Rough figures, taken from calculations and perturbed at random

crystal & case & method & remark & location of ε(+5/+4) above the valence band edge [eV] \\
\hline
monoclinic HfO2 & Y substituting for Hf in the first coordination shell of N on the O sublattice & approximate HSE06 & the host may rearrange around N_O–Y_Hf(+5); N_O–Y_Hf(+5) may not be converged & 0.36 \\